- As3Ga in P4/mmm: ML-r2SCAN meta-GGA E_form 0.04 eV per atom
- NaTaTeO6 in Imma, #74: ML-HSE06 hybrid DFT E_form -1.96 eV per atom
- Pb2NdBiO6 in P21/c: ML-HSE06 hybrid DFT E_form -1.55 eV per atom
- YScHf2As4 in P2/m, #10: ML-r2SCAN meta-GGA E_form -1.41 eV per atom
- P6IrZn in P4/mmm, #123: ML-r2SCAN meta-GGA E_form -0.22 eV per atom
- Gd9V5Zn33Mo5W2 in Amm2, #38: ML-r2SCAN meta-GGA E_form -0.21 eV per atom
- Sr5Ba2Bi5 in C2/m: ML-r²SCAN+rVV10 E_form -1.06 eV per atom
- Y2Zn2Si2Te in R3m, #160: ML-r²SCAN+rVV10 E_form -0.74 eV per atom
- CaB2Ge4O12 in Cmme, #67: ML-HSE06 hybrid DFT E_form -2.06 eV per atom
- LaPd2In in Pnma, #62: ML-DFT-LDA E_form -0.79 eV per atom
- Fe7Ga5Al19 in R3, #146: ML-r2SCAN meta-GGA E_form -0.15 eV per atom
- ErYCo2Be4 in Pmn21: ML-r2SCAN meta-GGA E_form -0.11 eV per atom
- NaLaO2 in P21/c: ML-r2SCAN meta-GGA E_form -2.88 eV per atom
- PdIn2 in P-3m1, #164: ML-r²SCAN+D4 E_form -0.42 eV per atom
- SrAs2P in P3m1, #156: ML-r²SCAN+rVV10 E_form -0.67 eV per atom
- CaTi2V2N5 in C2/m, #12: ML-r2SCAN meta-GGA E_form -1.53 eV per atom